Note: every value here is a machine-learned estimate of the named method's result; none was calculated or measured. Some random noise has been added.

ML-r2SCAN relaxed film-substrate work of separation for a film of Ir(001) on rock salt-type NaF(001) with O at 0.62 monolayer coverage at the interface (remark: not checked against measurements): 0.1 J/m2.
We consider an interface holding Cr at 8.5 atoms per nm² between Au(111) and TiSi(001) (FeB structure) (remark: not checked against measurements), for which the ML-r2SCAN work of separation (relaxed separated slabs minus the joined interface, per unit area, with the impurity on its preferred side) is 2.9 J/m².
System: Au(001)/TaB(101) (CrB structure) with a sheet density of 7.6e14 O atoms per cm² between film and substrate (remark: not checked against measurements); functional: ML-r2SCAN; relaxed separation energy per unit area: 0.69 J/m².
In this work, the relaxed interfacial work of separation for Be(0001) in contact with MgF2(101) (rutile structure) across an interface containing Mg at a dose of 1.2e15 cm^-2 (remark: this method failed a lab check: a work of adhesion's change between two substrates) at the ML-r2SCAN+rVV10 level is 0.7 J/m².
